Estimates for ideal, clean interfaces

Crystal	Method	Work of separation [J m⁻²]
cubic BaS(100)/hexagonal LiO(0001) interface	estimated r²SCAN+rVV10	0.7